Surrogate-model predictions

According to ML-predicted HSE06, a nearest-neighbor pair of an extra, interstitial H atom and interstitial Cu in β-Ga2O3 (remark: shallow levels aren't counted) has a +2/0 level relative to the VBM of 3.6 eV.